Surrogate-model predictions

* hafnium oxide [#29], beryllium interstitial paired with copper substituting for hafnium (Beᵢ–Cu(Hf)): ML-estimated HSE06 (remark: shallow levels aren't counted) donor level (1+/0) above E_v 1.33 eV
* wurtzite aluminum nitride, calcium substituting for aluminum paired with arsenic substituting for nitrogen (Ca(Al)–As(N)): surrogate HSE06 binding energy E_b (As(N)⁰ + Ca(Al)¹⁻ ⇌ (As(N)–Ca(Al))¹⁻, positive means attraction) -0.27 eV
* boron nitride [#216], silicon substituting for boron paired with nickel substituting for boron (Si(B)–Ni(B)): ML-predicted HSE06 binding energy E_b (Ni(B)³⁻ + Si(B)¹⁺ ⇌ (Ni(B)–Si(B))²⁻, positive means attraction) 2.27 eV
* wurtzite gallium nitride, vanadium interstitial paired with interstitial gallium: ML-HSE06 binding energy E_b (Fermi level at the conduction band minimum, positive means attraction) 1.84 eV
* ordered Hf₀.₅Zr₀.₅O₂ [#7], tellurium substituting for oxygen paired with sulfur substituting for oxygen (Te(O)–S(O)), alloy with ordered site occupancy: ML-estimated HSE06 binding energy E_b (neutral defects, positive means attraction) 0.56 eV
* 4H-silicon carbide, platinum substituting for carbon paired with nitrogen substituting for carbon (Pt(C)–N(C)): ML-predicted HSE06 binding energy E_b (Fermi level at the conduction band minimum, positive means attraction) 1.18 eV
* anatase (titanium dioxide), vanadium interstitial paired with a nitrogen interstitial: ML-estimated HSE06 binding energy E_b (Nᵢ¹⁻ + vanadiumᵢ¹⁺ ⇌ (Nᵢ–vanadiumᵢ)⁰, positive means attraction) 0.85 eV
* rhombohedral lanthanum aluminate [#167], chromium interstitial paired with nitrogen substituting for oxygen (Crᵢ–N(O)): estimated HSE06 binding energy E_b (Fermi level at the conduction band minimum, positive means attraction) 0.16 eV
* diamond cubic silicon, sodium interstitial paired with an antimony substitutional (Naᵢ–Sb(Si)): ML-predicted HSE06 binding energy E_b (Fermi level in the middle of the gap, positive means attraction) -0.39 eV
* tetragonal zirconia, migration of the beryllium interstitial, q = +2: ML-r²SCAN migration barrier 1.27 eV
* bixbyite indium oxide, chromium interstitial paired with niobium substituting for indium (Crᵢ–Nb(In)): surrogate HSE06 binding energy E_b (Fermi level in the middle of the gap, positive means attraction) -1.36 eV
* diamond-cubic Ge [Fd-3m], Cl on Ge's site next to a vacancy of Ge: surrogate HSE06 (remark: shallow levels aren't counted) acceptor level (0/1−) above E_v 0.2 eV
* β-Ga2O3 [C2/m], vacancy of O next to interstitial Li: ML-estimated HSE06 binding energy E_b (neutral defects, positive means attraction) 0.17 eV
* 2H-tungsten diselenide [#194], phosphorus substituting for selenium paired with magnesium substituting for tungsten (P(Se)–Mg(W)): ML-estimated HSE06 (remark: shallow levels aren't counted) donor level (1+/0) below E_c 1.38 eV
* alpha-quartz silica, vanadium interstitial paired with lithium substituting for silicon: ML-HSE06 binding energy E_b (Fermi level at the conduction band minimum, positive means attraction) 0.56 eV
* bixbyite scandium oxide, oxygen vacancy paired with rhenium substituting for scandium (V(O)–Re(Sc)): estimated HSE06 binding energy E_b (neutral defects, positive means attraction) 1.01 eV